La4Al3Si [Pmm2, no. 25]
functional: ML-DFT-r2SCAN
predicted bandgap energy: 0.00 eV

calcium chromate (100) [I41/amd] grown on lanthanum yttrium oxide (110) [Pnma]
functional: ML-r²SCAN+rVV10 with HSE06 band edges
valence band offset ΔEv (positive if lower in LaYO3): -1.85 eV

melt-quenched amorphous Ge4Te96 (at.%)
functional: ML-r²SCAN+rVV10
remark: a learned potential made the glass
Young's modulus: 19.0 GPa

LaNdMo2N6 [Cm, no. 8]
functional: ML-MS2
remark: 4f levels left out
predicted bandgap energy: 1.21 eV